Calculated results with some random noise added

baddeleyite-type HfO2, complex of one Sc atom in place of a host Hf atom and substitutional Lu on the Hf site at nearest-neighbour separation | approximate HSE06 | binding energy when E_F lies at mid-gap 0.14 eV